# A fitted model's guesses for possibly hypothetical materials (not first-principles results)

When the (211) surface of BaNiH3 (space group Pm-3m) is calculated with an ML model of the study of adsorption in HSE06 (starting from r2SCAN's structures), the NH3 adsorption energy (HSE06) is -0.69 eV.